Task: estimate the ML-r2SCAN result for CoAuGa$_2$ in Fm-3m, no. 225.
Answer: optical absorption per unit volume of a small spherical particle in water between 700 and 1350 nm 4.70 μm²/μm³

Task: estimate the ML-r2SCAN result for GeCr$_4$W in F-43m, no. 216.
Answer: optical absorption per unit volume of a small spherical particle in water between 700 and 1350 nm 2.72 μm²/μm³

Q: What does ML-r2SCAN give for BaPd$_4$B in P6/mmm, no. 191?
A: The optical absorption per unit volume of a small spherical particle in water between 700 and 1350 nm is 6.08 μm²/μm³.

Task: estimate the ML-r2SCAN result for TiTlSb in I4/mmm, no. 139.
Answer: optical absorption per unit volume of a small spherical particle in water between 700 and 1350 nm 4.73 μm²/μm³

Task: estimate the ML-r2SCAN result for Zr2Mn3V2Ge in Cmmm.
Answer: optical absorption per unit volume of a small spherical particle in water between 700 and 1350 nm 4.67 μm²/μm³

Task: estimate the ML-r2SCAN+rVV10 result for Sr$_4$Au$_2$CN in Pbcm, no. 57.
Answer: optical absorption per unit volume of a small spherical particle in water between 700 and 1350 nm 11.7 μm²/μm³

Task: estimate the ML-r2SCAN result for SmRhGe in Pnma.
Answer: optical absorption per unit volume of a small spherical particle in water between 700 and 1350 nm 6.60 μm²/μm³

Q: What does ML-r2SCAN give for Cs6Mg7Cu3PdAu12 in P21/m?
A: The optical absorption per unit volume of a small spherical particle in water between 700 and 1350 nm is 6.38 μm²/μm³.

Task: estimate the ML-r2SCAN result for Ca$_4$Mg$_2$CuP$_6$Pt$_2$ in C2/m, no. 12.
Answer: optical absorption per unit volume of a small spherical particle in water between 700 and 1350 nm 7.75 μm²/μm³

Q: What does ML-r2SCAN give for Ca$_2$Mg$_3$CuAs$_4$ in P-4m2, no. 115?
A: The optical absorption per unit volume of a small spherical particle in water between 700 and 1350 nm is 12.4 μm²/μm³.

Q: What does ML-r2SCAN give for Ca$_4$Mg$_4$InGa$_2$ in C2/m, no. 12?
A: The optical absorption per unit volume of a small spherical particle in water between 700 and 1350 nm is 4.50 μm²/μm³.

Q: What does ML-r2SCAN give for Mo3Nb3Si2 in R32?
A: The optical absorption per unit volume of a small spherical particle in water between 700 and 1350 nm is 3.27 μm²/μm³.

Q: What does ML-r2SCAN give for Pd5In2Ge in Pbam?
A: The optical absorption per unit volume of a small spherical particle in water between 700 and 1350 nm is 5.30 μm²/μm³.

Q: What does ML-r2SCAN give for Ag$_2$Au$_4$GaSn in R-3m, no. 166?
A: The optical absorption per unit volume of a small spherical particle in water between 700 and 1350 nm is 2.49 μm²/μm³.

Q: What does ML-r2SCAN give for Y$_2$AuIn in P4/mmm, no. 123?
A: The optical absorption per unit volume of a small spherical particle in water between 700 and 1350 nm is 6.14 μm²/μm³.

Q: What does ML-r2SCAN give for Hf$_4$AlC$_2$Ge in P-6m2, no. 187?
A: The optical absorption per unit volume of a small spherical particle in water between 700 and 1350 nm is 5.52 μm²/μm³.

Task: estimate the ML-r2SCAN result for HfPd$_3$In$_2$ in Cmmm, no. 65.
Answer: optical absorption per unit volume of a small spherical particle in water between 700 and 1350 nm 5.36 μm²/μm³

Task: estimate the ML-r2SCAN result for DyNi4B in P6/mmm, no. 191.
Answer: optical absorption per unit volume of a small spherical particle in water between 700 and 1350 nm 4.07 μm²/μm³

Task: estimate the ML-r2SCAN result for MgNb$_2$Sn$_3$Rh$_{10}$ in P4/mmm, no. 123.
Answer: optical absorption per unit volume of a small spherical particle in water between 700 and 1350 nm 3.15 μm²/μm³

Q: What does ML-r2SCAN give for CuIr$_2$Pd$_4$Pt$_4$ in Pmmm, no. 47?
A: The optical absorption per unit volume of a small spherical particle in water between 700 and 1350 nm is 1.86 μm²/μm³.

Task: estimate the ML-r2SCAN result for LaIr2Os2 in Fddd.
Answer: optical absorption per unit volume of a small spherical particle in water between 700 and 1350 nm 3.64 μm²/μm³

Task: estimate the ML-r2SCAN result for Ta$_8$TiMn$_8$Mo$_3$ in R-3m, no. 166.
Answer: optical absorption per unit volume of a small spherical particle in water between 700 and 1350 nm 3.22 μm²/μm³

Q: What does ML-r2SCAN give for Ta3Mn2Pd in C2/m?
A: The optical absorption per unit volume of a small spherical particle in water between 700 and 1350 nm is 3.45 μm²/μm³.

Task: estimate the ML-r2SCAN result for Ba2PtAuN2 in Pmmm.
Answer: optical absorption per unit volume of a small spherical particle in water between 700 and 1350 nm 9.7 μm²/μm³

Task: estimate the ML-r2SCAN result for ZrC in Pnma.
Answer: optical absorption per unit volume of a small spherical particle in water between 700 and 1350 nm 5.95 μm²/μm³

Task: estimate the ML-r2SCAN result for MgPtZrAl in F-43m, no. 216.
Answer: optical absorption per unit volume of a small spherical particle in water between 700 and 1350 nm 4.99 μm²/μm³

Task: estimate the ML-r2SCAN result for Sr2Sc2Sn2S in I4/mmm.
Answer: optical absorption per unit volume of a small spherical particle in water between 700 and 1350 nm 5.27 μm²/μm³

Q: What does ML-r2SCAN give for MgRhP in P-62m?
A: The optical absorption per unit volume of a small spherical particle in water between 700 and 1350 nm is 5.01 μm²/μm³.

Q: What does ML-r2SCAN give for RhZn$_5$ in P4/mmm, no. 123?
A: The optical absorption per unit volume of a small spherical particle in water between 700 and 1350 nm is 3.68 μm²/μm³.

Task: estimate the ML-r2SCAN result for Zr$_4$ZnGaN$_2$ in P-6m2, no. 187.
Answer: optical absorption per unit volume of a small spherical particle in water between 700 and 1350 nm 5.02 μm²/μm³

Q: What does ML-r2SCAN give for Sr$_3$AgMg$_2$ in Cmmm, no. 65?
A: The optical absorption per unit volume of a small spherical particle in water between 700 and 1350 nm is 9.9 μm²/μm³.

Q: What does ML-r2SCAN give for Hf$_2$TiNbN$_4$ in P2/m, no. 10?
A: The optical absorption per unit volume of a small spherical particle in water between 700 and 1350 nm is 1.74 μm²/μm³.